ML-DFT-r2SCAN predicts that Y2PtAs3Ga4 [P-4m2] has an elastic constant C33 of 139 GPa. ML-DFT-r2SCAN gives Cu2NiGeS4 [I-4] (at 300 K) a percentage share of four-phonon interactions in the scattering of heat-conducting phonons of 13.2. ML-DFT-r2SCAN predicts that Zn4InSn [P-3m1] has a Ranganathan–Ostoja-Starzewski anisotropy index of 2.29. ML-r2SCAN + spin-orbit coupling predicts that SeI3Cl [Pmn2_1] has a VB spin splitting of 29.55 meV. ML-r2SCAN+rVV10 with HSE06 band edges predicts that Al on Si's site in Cd2GeSiAs4 [I-4] (in the growth that favours it most) (remark: further charges may be stable) has a formation energy at the VBM for charge state 0 of 0.64 eV. ML-DFT-r2SCAN gives Ba5SrCa2 [Pmc21] a lightness (L*) of 82.6. ML-r2SCAN+rVV10 predicts that SrAuBi2 [P-1] has a ħω of the lowest plasmon of 11.3 eV. ML-r2SCAN+rVV10 gives Y3SnTe6 [Cmc2_1] an electrical resistivity times electron mean free path (ρ·λ) for transport along the best axis of 54.4 ×10⁻¹⁶ Ω m².